Surrogate-model predictions

P21/m Nb2Se3(10-1) on Fm-3m Pd(100) was studied in estimated r²SCAN+rVV10, where its W_sep equals 1.82 J m-2. Within estimated r²SCAN+rVV10, NbP (103) on an YNi2 (100) substrate is found to have a W_sep of 3.28 J m-2. Within estimated r²SCAN+rVV10, Pt5Se4 (001) on a KAs (001) substrate (remark: this method failed a lab check: work of separation) is found to have a W_sep of 0.74 J m-2. WC (10-10) on a NdS2 (010) substrate was studied in estimated r²SCAN+rVV10 (remark: this method failed a lab check: work of separation), where its W_sep equals 1.48 J m-2. HoAs (100) on a CaNb2O4 (100) substrate was studied in estimated r²SCAN+rVV10 (remark: this method failed a lab check: work of separation), where its W_sep equals 1.2 J m-2. Within estimated r²SCAN+rVV10, W2B (001) on a MoSe2 (0001) substrate (remark: this method failed a lab check: work of separation) is found to have a W_sep of 1.7 J m-2. Within estimated r²SCAN+rVV10, ZrGe (110) on an YMg (100) substrate is found to have a W_sep of 2.48 J m-2. Within estimated r²SCAN+rVV10, ZrH2 (101) on a CrB (021) substrate is found to have a W_sep of 4.09 J m-2. V2C (111) (ζ-Fe2N structure) covered by CuAu (101) was studied in estimated r²SCAN+rVV10 (remark: this method has passed no lab check, and failed one on pairs that react), where its W_sep equals 2.92 J m-2. Within estimated r²SCAN+rVV10, Fd-3m YNi2(111) on Cmcm Hf3AlN(001) is found to have a W_sep of 3.01 J m-2. MoP (10-11) on a LaSeF (10-12) substrate was studied in estimated r²SCAN+rVV10 (remark: this method failed a lab check: work of separation), where its W_sep equals 1.44 J m-2. Pt5Se4 (001) on an YPt2 (111) substrate was studied in estimated r²SCAN+rVV10, where its W_sep equals 2.78 J m-2. TiN (100) on an Y2BiO2 (001) substrate was studied in estimated r²SCAN+rVV10, where its W_sep equals 1.55 J m-2. Within estimated r²SCAN+rVV10, Pnma Fe3C(010) on Pnma NiSi(011) is found to have a W_sep of 3.52 J m-2. Within estimated r²SCAN+rVV10, Ta2B (001) on a BaTe (100) substrate (remark: this method failed a lab check: work of separation) is found to have a W_sep of 1.17 J m-2. ScB12 (100) on a HoMg (100) substrate was studied in estimated r²SCAN+rVV10, where its W_sep equals 4.18 J m-2.